Gd4 Ge6 Zn5 (#20)
functional: ML-DFT-r2SCAN
remark: without LO-TO splitting
ω_max(Γ): 237 cm^-1

HgSr2Se3 (R-3m), (0001) surface
functional: ML-DFT-r2SCAN
ionization potential (IP): 6.05 eV

C11H13ClN2O2S2 (#2)
functional: ML-r2SCAN+rVV10
heat of formation: -0.17 eV atom⁻¹

Y3O4Br (Cmcm), (110) surface
functional: ML-DFT-r2SCAN
ionization potential (IP): 5.97 eV

a-Al2O3 with an IrTl metal gate
functional: ML-DFT-r2SCAN
remark: a learned potential made the glass; this method failed a lab check
EWF: 3.97 eV

La0.5Bi0.5ScO3/BaTiO3 on PbTiO3(001)
functional: an ML model of a dielectric-dependent hybrid+SOC
remark: this method failed a lab check
ΔE_c (BaTiO3 relative to La0.5Bi0.5ScO3): -1.36 eV

(100) Ca1 O4 Se1 surface (#75), from the bulk band edges
functional: ML-DFT-r2SCAN
ionization potential (IP): 8.33 eV

(11-21) In2 La1 Rh3 surface (#164)
functional: ML-DFT-r2SCAN
γ_surf: 1.16 J m⁻²